ML-r2SCAN predicts that ScRe2 on AlGaSb2(001) has an interface energy of 0.54 J/m².
ML-r2SCAN predicts that Y deposited on CdZnTe2(110) has an interface energy of -2.14 J/m².
ML-r2SCAN gives Mo3Ga on BeTe(110) an interface energy of 1.69 J/m².
ML-r2SCAN gives NiSi deposited on CdTe(110) an interface energy of 1.34 J/m².
ML-r2SCAN gives Mo3Si deposited on SiGe(001) an interface energy of 1.48 J/m².
ML-r2SCAN gives GdSi2 deposited on 4H-SiC(000-1) an interface energy of 1.50 J/m².
ML-r2SCAN gives HfGa2 deposited on GaN(000-1) an interface energy of 0.65 J/m².
ML-r2SCAN predicts that TiN deposited on InAlP2(110) has an interface energy of 1.76 J/m².
ML-r2SCAN predicts that Nb3Te on SiGe(001) has an interface energy of 0.59 J/m².
ML-r2SCAN predicts that Zr2Ni deposited on ZnO(0001) has an interface energy of -5.75 J/m².
ML-r2SCAN gives TiAl3 deposited on α-Ga2O3(0001) an interface energy of -3.33 J/m².
ML-r2SCAN gives TaS2 on 3C-SiC(110) an interface energy of 1.65 J/m².